Estimates, from a fitted model

Furthermore, SrMg(SiO3)2 exhibits an ML-estimated Poisson ratio of 0.22. Furthermore, NdFeSi exhibits an ML-estimated Poisson ratio of 0.29. Furthermore, BaI2O8 [Pbca] exhibits an ML-estimated Poisson ratio of 0.33. Furthermore, Br3.2Cl0.8Si exhibits an ML-estimated Poisson ratio of 0.28.